Q: What does ML-r²SCAN with HSE06's shift give for a-As24Ge21Se55 (remark: a learned potential made the glass; this method failed a lab check)?
A: The predicted E_Tauc is 1.47 eV.

Q: What does ML-r2SCAN give for the (10-12) surface of NbO3 (P6322)?
A: The r2SCAN-calculated adsorption energy E_ads for OOH is 4.20 eV.

Task: estimate the ML-r2SCAN result for Co67Fe22Hf11 amorphous alloy (remark: a learned potential made the glass).
Answer: mass density 9.71 g/cm³

Q: What does ML-r²SCAN with HSE06 band edges give for Hf3Rh5 deposited on 3C-SiC(100) (remark: this method failed a lab check)?
A: The n-type SBH is 0.71 eV.